ML-r2SCAN meta-GGA predicts that Mg3Ag5 in P4/mmm has a predicted band gap of 0.0 eV.
ML-r2SCAN meta-GGA predicts that Ba3Al2N4 in C2/c (at 300 K) has an isotopically pure lattice thermal conductivity of 2.6 W/(m K).
ML-r2SCAN+D3 gives amorphous Si18Se15Te67 (remark: a learned potential made the glass) a predicted gap without tail states of 1.2 eV.
ML-r2SCAN meta-GGA gives the (10-1) surface plane of Sc3C4 in P2/c, No. 13 a surface energy of 1.4 J/m2.